Learned estimates of DFT results for materials that may not exist

When a beryllium atom occupying an indium lattice site in copper mercury indium sulfide (Cu2HgIn2S5) [Cm] (optimal growth conditions for forming the defect) is calculated with ML-r²SCAN with HSE06 band edges (remark: further charges may be stable), the formation energy for E_F in the middle of the band gap is 0.39 eV. We ran ML-DFT (r2SCAN) on Ba2Fe19Cu2As14 [Fmmm] and found that its plasma frequency ω_p is 1.30 eV. When a nickel atom occupying a zinc lattice site in calcium zinc oxide (Ca5ZnO6) [C2/m] is calculated with ML-hybrid DFT (HSE06) (remark: further charges may be stable), the acceptor ionization energy (0/−) is 4.29 eV. When an Ag(001)/zabuyelite-structured Li2CO3(001) stack is calculated with ML-r²SCAN+rVV10 with HSE06 band edges, the φ_Bn is 3.55 eV.